Estimates, from a fitted model

For each compound: ML-estimated forbidden gap [eV]; ML-estimated volume per atom [Å³]; ML-estimated highest Γ-point phonon frequency [meV]
Li5SmW4O16, 4.1 12.03 118
CeSO, 2.2 18.22 61.6
NaCa3NbO6, 4.2 13.16 92.7
BaS0.2Se0.8F, 2.1 24.2 52.9
Ti0.65Ge0.35O2, 3.2 10.36 106
InSb0.99Bi0.01 [F-43m], 0.17 34.2 22.3
La0.85Er0.15YTe3, 0.72 32.3 22.4
Ce3Ti7P2O25, 2.9 12.28 124
La3MgAlSe7, 2.4 25.9 45.5
C0.99N0.01 [Fd-3m], 5.0 5.80 169
SrInMoO6, 3.1 14.15 104
SbS4, 1.9 25.0 56.4
Cl3GaO9, 6.7 14.46 140
Sb2Se2.7S0.3, 1.2 26.8 31.9
As0.76P0.24, 0.29 21.5 46.1
Dy3FeBiO7, 1.9 13.68 84.5
AgLiS, 1.8 17.51 38.0
Cs0.75Rb0.25MgCl3, 8.1 28.3 46.5
Hf0.1Ti0.9Se2, 0.08 22.0 37.6
Zr2RuPtTe0.2Sb1.8, 1.1 20.6 30.6
Tl0.21Cu0.21Bi2Se3, 0.58 28.2 23.1
Cs2SnI5.59Cl0.41, 1.3 43.7 24.4
Rb3LuS3, 3.2 32.4 35.9
NaFe(SeO3)2, 2.6 13.81 108